Estimated by a model fitted to DFT

Calculations on α-Ti2Se(100) on top of cubic InP(110) with ML-predicted r2SCAN+rVV10 (remark: this method failed a lab check: work of separation) yield a work of separation of 2.13 J/m².
With ML-predicted r2SCAN+rVV10, we obtain for P4/nmm Ta2Se(001) on P63/mmc SrAgP(10-10) (remark: this method failed a lab check: work of separation) a work of separation of 0.46 J/m².
Calculations on tetragonal Mo3B2(201) on top of orthorhombic BiInO3(010) with ML-predicted r2SCAN+rVV10 (remark: this method failed a lab check: work of separation) yield a work of separation of 2.47 J/m².
With ML-predicted r2SCAN+rVV10, we obtain for tetragonal BaO2(001) on top of tetragonal Li2CN2(101) a work of separation of 0.48 J/m².
With ML-predicted r2SCAN+rVV10, we obtain for Ibam SiSe2(100) on R-3m Bi2Te2Se(0001) a work of separation of 0.14 J/m².
Calculations on hexagonal SrAg5(10-10) on top of rhombohedral Bi2Te2Se(0001) with ML-predicted r2SCAN+rVV10 (remark: this method failed a lab check: work of separation) yield a work of separation of 0.96 J/m².
With ML-predicted r2SCAN+rVV10, we obtain for hexagonal Pd2Ge(10-10) on top of hexagonal C(0001) a work of separation of 0.54 J/m².
With ML-predicted r2SCAN+rVV10, we obtain for tetragonal CuGaS2(110) on top of cubic Bi2Sn2O7(110) a work of separation of 0.73 J/m².
Calculations on P4/mmm CoPt(101) on P4/mmm TiAlN2(110) [rock salt (100)] with ML-predicted r2SCAN+rVV10 yield a work of separation of 2.36 J/m².
Calculations on tetragonal SrGa4(112) on top of orthorhombic Cu2GeTe3(010) with ML-predicted r2SCAN+rVV10 yield a work of separation of 0.89 J/m².
Calculations on face-centered cubic Au(110) on top of monoclinic Ba2ZnO3(001) with ML-predicted r2SCAN+rVV10 (remark: this method failed a lab check: work of separation) yield a work of separation of 1.01 J/m².
Calculations on I-42d CuInS2(103) on P42/m La2Pd2O5(100) with ML-predicted r2SCAN+rVV10 yield a work of separation of 1.32 J/m².
With ML-predicted r2SCAN+rVV10, we obtain for orthorhombic IrGe(011) on top of cubic MgS(100) (remark: this method failed a lab check: work of separation) a work of separation of 0.76 J/m².
With ML-predicted r2SCAN+rVV10, we obtain for tetragonal FeNi(001) on top of orthorhombic SrSnO3(001) (remark: this method failed a lab check: work of separation) a work of separation of 2.81 J/m².
Calculations on I41/amd YSi2(001) on Pm-3m ScRh3(111) with ML-predicted r2SCAN+rVV10 yield a work of separation of 3.86 J/m².
With ML-predicted r2SCAN+rVV10, we obtain for cubic YPt3(110) on top of rhombohedral RbTmO2(0001) (remark: this method failed a lab check: work of separation) a work of separation of 0.61 J/m².
With ML-predicted r2SCAN+rVV10, we obtain for hexagonal Ti(0001) on top of orthorhombic SrCaSi(100) (remark: this method failed a lab check: work of separation) a work of separation of 1.55 J/m².
Calculations on pyrite-type PdAs2(110) on top of α-GaF3(10-14) with ML-predicted r2SCAN+rVV10 (remark: this method failed a lab check: work of separation) yield a work of separation of 0.76 J/m².
With ML-predicted r2SCAN+rVV10, we obtain for I41/amd Sn(101) on Pnma YAlO3(001) (remark: this method failed a lab check: work of separation) a work of separation of 0.66 J/m².
Calculations on rhombohedral MoB2(01-12) on top of rhombohedral Sr2NI(0001) with ML-predicted r2SCAN+rVV10 (remark: this method failed a lab check: work of separation) yield a work of separation of 0.64 J/m².
Calculations on Pm-3m YAg(111) on R-3m NiCl2(0001) with ML-predicted r2SCAN+rVV10 (remark: this method failed a lab check: work of separation) yield a work of separation of 0.49 J/m².
With ML-predicted r2SCAN+rVV10, we obtain for Co2Si-type Ni2Ge(101) on top of tetragonal MgF2(101) (remark: this method failed a lab check: work of separation) a work of separation of 0.46 J/m².
With ML-predicted r2SCAN+rVV10, we obtain for Pnma PtGe(001) on Fm-3m MgS(100) (remark: this method failed a lab check: work of separation) a work of separation of 0.69 J/m².
With ML-predicted r2SCAN+rVV10, we obtain for P-62m Pt2Ge(11-21) on Fm-3m Au(111) a work of separation of 2.34 J/m².
Calculations on Pnma PtGe(001) on P63/mmc Hf(10-11) with ML-predicted r2SCAN+rVV10 yield a work of separation of 3.97 J/m².
Calculations on tetragonal Zr5Te4(110) on top of trigonal AgScSe2(10-12) with ML-predicted r2SCAN+rVV10 (remark: this method failed a lab check: work of separation) yield a work of separation of 0.81 J/m².
With ML-predicted r2SCAN+rVV10, we obtain for F-43m CdTe(111)B on P-3m1 CaMg2Sb2(0001) a work of separation of 0.84 J/m².
Calculations on scheelite-type PbWO4(001) with a Li(110) overlayer with ML-predicted r2SCAN+rVV10 (remark: this method failed a lab check: a work of adhesion's change between two substrates) yield a work of separation of 1.47 J/m².
Calculations on tetragonal ZrAl3(001) on top of orthorhombic Te2SO7(010) with ML-predicted r2SCAN+rVV10 (remark: this method failed a lab check: work of separation) yield a work of separation of 0.65 J/m².
Calculations on R3m NiS(02-21) on P42/mnm SnO2(110) with ML-predicted r2SCAN+rVV10 (remark: this method failed a lab check: work of separation) yield a work of separation of 0.94 J/m².
Calculations on F-43m GaAs(110) on Fm-3m AgBr(100) with ML-predicted r2SCAN+rVV10 yield a work of separation of 0.39 J/m².
Calculations on anti-K2NiF4-type Ca4P2O(001) on top of tetragonal CuGaS2(110) with ML-predicted r2SCAN+rVV10 yield a work of separation of 0.83 J/m².